Neural-network predictions for known or invented materials (not calculations).

crystal; space group; system; method; remark; result
Zn₂MoS₅ (zinc molybdenum sulfide); Cmc2₁, #36; -; ML-DFT (r2SCAN); -; E_form -0.65 eV/atom
amorphous Si30Se44Ge26; -; -; ML-r2SCAN with HSE06's shift; "a learned potential made the glass; this method failed a lab check"; estimated Tauc-plot optical bandgap 1.31 eV
In₂MnPO₆; P1̄, #2; -; ML-r2SCAN+U; -; CBM effective mass 2.28 m₀
amorphous Si52Sc39Al9 oxynitride with 31% N; -; -; an ML model of a learned potential; -; mass density ρ_m 3.12 g cm⁻³
cadmium telluride/indium phosphide heterojunction, pseudomorphic on Zn₀.₅Mg₀.₅Te(110); -; -; ML-HSE06 + SOC; this method failed a lab check; valence-band edge of CdTe above that of InP 0.26 eV
La₁₅AlIn₄SbPd₃; P4/mmm, #123; -; ML-r2SCAN, quasi-harmonic to first order; -; r²SCAN orientation-averaged coefficient of linear thermal expansion at 300 K 11.4 10⁻⁶/K
Ni₄TeSi₃; P2₁/m, #11; -; ML-DFT (PBEsol); -; electron-phonon resistivity at 300 K 16.5 μΩ cm
Lu₅Si₃/silicon(110) contact, with Ag segregated at the interface; -; -; ML-r2SCAN with HSE06 band edges; this method failed a lab check; electron injection barrier 0.33 eV
K2LiGaAs2; Cmce; -; ML-DFT (r2SCAN); -; effective mass of a hole (m*_h) 0.87 m₀
melt-quenched amorphous Si₁₈.₆Al₁₀.₆Ca₈.₇O₆₂; -; -; ML-r2SCAN with HSE06's shift; "a learned potential made the glass; this method failed a lab check"; estimated Tauc-plot optical bandgap 6.52 eV
BaTiSiO₅; C2/c, #15; -; ML-DFT (r2SCAN); -; effective mass of a hole (m*_h) 2.85 m₀
amorphous La56Zr28Al16 oxide; -; -; ML-r2SCAN with HSE06's shift; "a learned potential made the glass; this method failed a lab check"; estimated Tauc-plot optical bandgap 5.29 eV
Zr4TeW3N8O8; C2/m; -; ML-DFT (r2SCAN); without LO-TO splitting; highest optical phonon frequency at Γ 1048 1/cm
AgScTe₂ (silver scandium telluride); P3̄m1, #164; Te self-interstitial (Teᵢ), at the chemical potential limit most favorable to the defect; ML-r2SCAN with HSE06 band edges; further charges may be stable; defect formation energy at mid-gap 2.49 eV
amorphous Ru68Ta32 oxynitride with 32% N; -; -; ML-DFT (r2SCAN); a learned potential made the glass; ΔE_form -1.65 eV/atom
titanium phosphide/diamond(100) contact; -; -; ML-r2SCAN with HSE06 band edges; this method failed a lab check; electron injection barrier 3.99 eV